rhombohedral NaSbBr4 in R3m by ML-r2SCAN+rVV10 => predicted band-gap energy 2.38 eV